Surrogate-model predictions for real and hypothetical materials (not first-principles results):

compound; space group; functional; result
monoclinic Ba₁₆TeO₁₇; #11; ML-DFT-r2SCAN; ε_∞ (r2SCAN) 4.1
orthorhombic Pb₃Ti₄Y₂BaO₁₅; #20; ML-DFT-HSE06; electronic part of the relative permittivity (ε_el) 5.5
monoclinic MoLu₈GdHO₁₆; #5; ML-r2SCAN and HSE06; electronic part of the relative permittivity (ε_el) 3.9
triclinic AuMg₄LiSi₄F₃₀; #2; ML-DFT-r2SCAN; ε_∞ (r2SCAN) 2.2
tetragonal FeMgSi₄O₁₀; #130; ML-DFT-HSE06; electronic part of the relative permittivity (ε_el) 2.5
monoclinic SnRaSiSe₄; #11; ML-DFT-HSE06; electronic part of the relative permittivity (ε_el) 6.5
tetragonal Sn₃ZnLiAs₅; #122; ML-r2SCANh; electronic part of the relative permittivity (ε_el) 12
orthorhombic Cr₂Pb₂O₅; #46; ML-DFT-HSE06; electronic part of the relative permittivity (ε_el) 6.6